Estimated by a model fitted to DFT

Calculations on Pm-3m CoGa(110) on Immm RbO(011) with surrogate r²SCAN+rVV10 (remark: this method failed a lab check: work of separation) yield a work of interfacial separation of 0.53 J/m2.